Properties predicted by machine learning (not calculations)

crystal & space group & system & functional & result \\
\hline
Ni & P4132 & dilute Ca solute & ML-r2SCAN & heat of solution from its element 1.6 eV \\
Pb(001) on CaMoO4(001) (scheelite structure) & - & - & ML-r2SCAN+rVV10 with HSE06 band edges & electron barrier 0.5 eV \\